Estimated by a model fitted to DFT

Si-I, interstitial vanadium complexed with interstitial vanadium by ML-estimated HSE06 -> binding energy E_b for p-type limit, E_F = E_v (positive means attraction) -0.17 eV
4H-silicon carbide [P63mc], pair made of a vanadium-for-silicon substitution and an interstitial cobalt atom by surrogate hybrid DFT (HSE06) -> association energy for (vanadium_{Si}–Co_{i})^{+} from vanadium_{Si}^{0} + Co_{i}^{+} (energy released on pairing) 0.77 eV
diamond-cubic Ge, complex of substitutional Si on the Ge sublattice and a Cu atom at an interstitial site by ML-HSE06 -> binding energy of the +1 complex 0.04 eV
Hf0.5Zr0.5O2 in hafnia's polar orthorhombic form, with Hf and Zr in alternate (001) planes, N replacing an O atom next to Ti in place of one Zr atom by surrogate HSE06 -> binding energy (positive if they attract) (N_O(+1) + Ti_Zr(0) → N_O–Ti_Zr(+1)) 0.67 eV
θ-Al2O3, Si on Al's site next to interstitial Ni by ML-estimated HSE06 -> binding energy (positive if they attract) (between neutral defects) 0.69 eV
zinc-blende GaP, one Sb atom in place of a host Ga atom in the first coordination shell of F occupying one P site by surrogate HSE06 -> binding energy (positive if they attract) (F_P(0) + Sb_Ga(+2) → F_P–Sb_Ga(+2)) 1.28 eV
wurtzite GaN, Hf occupying one Ga site immediately neighbouring S on the N sublattice by ML-predicted HSE06 -> energy gain upon Hf_Ga(+1) + S_N(+1) → Hf_Ga–S_N(+2) -0.75 eV
β-Ga2O3 [C2/m], Cl on O's site next to Mo on Ga's site by surrogate HSE06 -> fixed-charge binding energy for Cl_O(+1) + Mo_Ga(+2) → Cl_O–Mo_Ga(+3) -1.03 eV
rock-salt MgO, sodium substituting for magnesium beside a Ca_Mg substitution by ML-predicted HSE06 -> binding energy (attraction positive) for Ca_Mg(0) + Na_Mg(0) → Ca_Mg–Na_Mg(0) 0.24 eV
zinc-blende GaAs, complex of Sc at a site normally held by Ga and Ge substituting for Ga at nearest-neighbour separation by ML-predicted HSE06 -> pair binding energy at total charge +1 0.01 eV
m-ZrO2, one Be atom in an interstitial position as a nearest neighbour of Hf on the Zr sublattice by estimated HSE06 -> binding energy with pair and constituents neutral 0.05 eV
C [Fd-3m], nearest-neighbor pair of interstitial H and a Cl interstitial by ML-estimated HSE06 -> binding energy with pair and constituents neutral 2.97 eV
monoclinic HfO2, Sr at a site normally held by Hf and Se substituting for O side by side by estimated HSE06 -> binding energy for all-neutral constituents 2.97 eV
α-quartz SiO2, Se on the O sublattice with interstitial F as its nearest neighbour by estimated HSE06 -> binding energy (positive if they attract) (Se_O(+2) + F_i(+1) → Se_O–F_i(+3)) 2.41 eV
cubic InP [F-43m], As on In's site next to O on P's site by surrogate HSE06 -> association energy for As_In(0) + O_P(0) + e⁻ → As_In–O_P(-1) 1.22 eV
SiGe, ordered as zinc blende (the real alloy is random), Sb on Si's site next to interstitial Ni by ML-predicted HSE06 -> binding energy for all-neutral constituents 0 eV
crystalline InGaZnO4, with Ga and Zn ordered in rows, substitutional germanium on the indium sublattice next to tin replacing a zinc atom by estimated HSE06 -> reaction energy gain for Ge_In(+1) + Sn_Zn(+1) → Ge_In–Sn_Zn(+2) -0.3 eV
wurtzite ZnO, C on O's site next to Mg on Zn's site by ML-estimated HSE06 -> complex binding energy, C_O(-1) + Mg_Zn(0) → C_O–Mg_Zn(-1) -0.26 eV
tetragonal SrTiO3 [I4/mcm], Sb on Ti's site next to Sc on Ti's site by ML-HSE06 -> binding energy in the neutral charge state 2.97 eV
bulk hexagonal BN, Ba on B's site next to interstitial Cu by surrogate HSE06 -> binding energy for Ba_B(+1) + Cu_i(+1) → Ba_B–Cu_i(+2) 0.73 eV
hexagonal La2O3 [P-3m1], C_La-Ti_La pair by surrogate HSE06 -> fixed-charge binding energy (q = -2) 1.1 eV
cuprite Cu2O, one Ta atom in place of a host Cu atom directly beside Na at a site normally held by Cu by estimated HSE06 -> binding energy (positive if they attract) (Na_Cu(0) + Ta_Cu(+1) → Na_Cu–Ta_Cu(+1)) 0.23 eV
litharge-type SnO, Ge_Sn substitutional defect and Fe substituting for Sn on neighbouring sites by surrogate HSE06 -> pair binding energy at total charge +1 0.01 eV
bixbyite In2O3 [Ia-3], Si_In-In_i pair by ML-estimated HSE06 -> binding energy at E_F = the host's own trapped hole's level 0.07 eV